Machine-learning estimates (not calculations)

Calculations on orthorhombic Co$_{3}$Nb$_{2}$O$_{18}$V$_{4}$ (P2$_{1}$2$_{1}$2$_{1}$) with ML-PBEsol+U (remark: without LO-TO splitting) yield a top zone-centre optical mode of 980 cm-1.